ML estimates for materials that may not exist (not calculations):

Calculations on Ti2AsTe6 (space group C2/m) with ML-r²SCAN+rVV10 yield a reflectance (λ = 450 nm) of 45 %. Calculations on ScRuWRb (space group P-1) with ML-r²SCAN yield a reflectance (λ = 450 nm) of 47 %. With ML-r²SCAN, we obtain for monoclinic intermetallic YAu$_{8}$Fe$_{2}$ (space group C2/m) a reflectance (λ = 450 nm) of 55 %. With ML-r²SCAN, we obtain for orthorhombic intermetallic Ba$_{5}$Ga$_{6}$ (space group Cmmm) a reflectance (λ = 450 nm) of 43 %. Calculations on monoclinic LuTiMo$_{2}$N$_{3}$ (lutetium titanium molybdenum nitride) (space group Cm) with ML-r²SCAN yield a reflectance (λ = 450 nm) of 49 %. Calculations on orthorhombic BaMg$_{5}$CuNi$_{2}$O$_{2}$ (space group Immm) with ML-r²SCAN yield a reflectance (λ = 450 nm) of 50 %. Calculations on tetragonal Mg$_{2}$ScGa$_{8}$Fe$_{2}$Rh$_{11}$ (space group P4/mmm) with ML-r²SCAN yield a reflectance (λ = 450 nm) of 50 %. With ML-r²SCAN+rVV10, we obtain for trigonal CdAgGe$_{4}$SbN (space group P3m1) a reflectance (λ = 450 nm) of 47 %. Calculations on Si2Ge2HIr2Rh (space group P4/mbm) with ML-r²SCAN yield a reflectance (λ = 450 nm) of 44 %. With ML-r²SCAN, we obtain for tetragonal Sr$_{6}$Nd$_{2}$Zn$_{12}$Ga$_{3}$Pt$_{15}$ (space group P$\bar{4}$m2) a reflectance (λ = 450 nm) of 49 %. Calculations on tetragonal intermetallic TaMg$_{2}$Au$_{4}$ (space group I4/mmm) with ML-r²SCAN yield a reflectance (λ = 450 nm) of 54 %. With ML-r²SCAN, we obtain for triclinic Pt$_{6}$AuB$_{3}$ (platinum gold boride) (space group P1) a reflectance (λ = 450 nm) of 50 %. With ML-r²SCAN, we obtain for hexagonal Ti$_{3}$SnN$_{2}$ (titanium tin nitride) (space group P6$_{3}$/mmc) a reflectance (λ = 450 nm) of 53 %. With ML-r²SCAN, we obtain for orthorhombic ZrCo$_{5}$N$_{2}$ (zirconium cobalt nitride) (space group Immm) a reflectance (λ = 450 nm) of 51 %. Calculations on orthorhombic Sc$_{6}$Ge$_{5}$Bi (space group Immm) with ML-r²SCAN yield a reflectance (λ = 450 nm) of 48 %. Calculations on orthorhombic intermetallic Ba$_{3}$Mg$_{3}$Sn$_{8}$ (space group Immm) with ML-r²SCAN yield a reflectance (λ = 450 nm) of 58 %. With ML-r²SCAN, we obtain for monoclinic Au$_{2}$LaAs$_{2}$ (gold lanthanum arsenide) (space group C2/c) a reflectance (λ = 450 nm) of 45 %. With ML-r²SCAN, we obtain for orthorhombic intermetallic Ba$_{6}$MgZn$_{2}$ (space group Immm) a reflectance (λ = 450 nm) of 47 %. With ML-r²SCAN, we obtain for tetragonal intermetallic Ba$_{2}$Pd$_{3}$MgSc$_{4}$ (space group P$\bar{4}$m2) a reflectance (λ = 450 nm) of 41 %. With ML-r²SCAN, we obtain for orthorhombic ordered Ca$_{0.5}$Sr$_{0.5}$Ga$_{2}$ (space group Immm) a reflectance (λ = 450 nm) of 39 %. Calculations on tetragonal Sr$_{2}$Ir$_{3}$CuSb$_{4}$ (strontium iridium copper antimonide) (space group P$\bar{4}$m2) with ML-r²SCAN yield a reflectance (λ = 450 nm) of 34 %. With ML-r²SCAN, we obtain for rhombohedral intermetallic SrPt$_{9}$La$_{2}$ (space group R$\bar{3}$m) a reflectance (λ = 450 nm) of 53 %. With ML-r²SCAN, we obtain for cubic ZnSi$_{3}$Tc$_{5}$GeAu (space group Im$\bar{3}$) a reflectance (λ = 450 nm) of 47 %. With ML-r²SCAN, we obtain for cubic intermetallic LaTi$_{2}$Zn$_{20}$ (space group Fd$\bar{3}$m) a reflectance (λ = 450 nm) of 61 %.